# Values estimated by a neural network for known or invented materials

Q: What does ML-r2SCAN give for CsY4Fe34C15 (R3m)?
A: The bare plasma frequency ω_pl is 1.6 eV.